Crystal, Symmetry, System, Functional, Remark, Result
wurtz-stannite Cu₂CdSiSe₄, -, H interstitial defect, "an ML model of the study of a defect (r²SCAN, against HSE06's band edges)", further charges may be stable, mid-gap defect formation energy in the most favourable chemical-potential limit 1.83 eV
MgSnAsP, "I2₁2₁2₁, no. 24", "Al on the Sn site, at the allowed chemical potentials that minimize its formation energy", ML-r²SCAN+rVV10 with HSE06 band edges, further charges may be stable, defect formation energy at mid-gap 0.66 eV
double perovskite Sr₂InNbO₆, "P2₁/c, no. 14", "N on the O site, at the allowed chemical potentials that minimize its formation energy", ML-r²SCAN with HSE06 band edges, further charges may be stable, defect formation energy at mid-gap 2.20 eV
MgGeAs₂, "I4̄2d, no. 122", Ga on the Ge site, "an ML model of the study of a defect (r²SCAN, against HSE06's band edges)", further charges may be stable, mid-gap defect formation energy in the most favourable chemical-potential limit 0.26 eV
NbSbO₄, "C2/c, no. 15", "Nb on the Sb site, at the allowed chemical potentials that minimize its formation energy", ML-r²SCAN with HSE06 band edges, further charges may be stable, defect formation energy at mid-gap 1.80 eV
C₈H₁₇NO₂, "P2₁, no. 4", In interstitial defect, "an ML model of the study of a defect (r²SCAN+rVV10, against HSE06's band edges)", further charges may be stable, mid-gap defect formation energy in the most favourable chemical-potential limit 4.01 eV
AgCu₂AsS₄, "I4̄2m, no. 121", "O on the As site, at the allowed chemical potentials that minimize its formation energy", ML-r²SCAN with HSE06 band edges, further charges may be stable, defect formation energy at mid-gap 2.14 eV
Ba₂SiSe₄, "P2₁/m, no. 11", "K on the Ba site, at the allowed chemical potentials that minimize its formation energy", ML-r²SCAN+rVV10 with HSE06 band edges, further charges may be stable, defect formation energy at mid-gap -0.65 eV
LiCaCdGaO4, Pc, Li vacancy, "an ML model of the study of a defect (r²SCAN, against HSE06's band edges, with one trapped carrier's self-interaction removed)", further charges may be stable, mid-gap defect formation energy in the most favourable chemical-potential limit 1.69 eV
NbCuO2, P63/mmc, "O vacancy, in the growth that favours it most", ML-r²SCAN with HSE06 band edges, further charges may be stable, defect formation energy at mid-gap 2.69 eV
Bi₂TeS₂, "R3m, no. 160", "H interstitial defect, at the allowed chemical potentials that minimize its formation energy", ML-r²SCAN+rVV10 with HSE06 band edges, further charges may be stable, defect formation energy at mid-gap 0.74 eV
KDySe₂, "R3̄m, no. 166", "N on the Se site, at the allowed chemical potentials that minimize its formation energy", ML-r²SCAN+rVV10 with HSE06 band edges, further charges may be stable, defect formation energy at mid-gap 1.22 eV
YGG (Y₃Ga₅O₁₂), -, N interstitial defect, "an ML model of the study of a defect (r²SCAN, against HSE06's band edges, with one trapped carrier's self-interaction removed)", further charges may be stable, mid-gap defect formation energy in the most favourable chemical-potential limit 5.87 eV
Sr₃InRhO₆, "R3̄c, no. 167", "H interstitial defect, at the allowed chemical potentials that minimize its formation energy", ML-r²SCAN with HSE06 band edges, further charges may be stable, defect formation energy at mid-gap 1.42 eV
As₂Te₂O, "R3̄m, no. 166", B interstitial defect, "an ML model of the study of a defect (r²SCAN+rVV10, against HSE06's band edges)", further charges may be stable, mid-gap defect formation energy in the most favourable chemical-potential limit 2.56 eV
InSe, "P6₃/mmc, no. 194", Ba interstitial defect, "an ML model of the study of a defect (r²SCAN+rVV10, against HSE06's band edges)", further charges may be stable, mid-gap defect formation energy in the most favourable chemical-potential limit 1.79 eV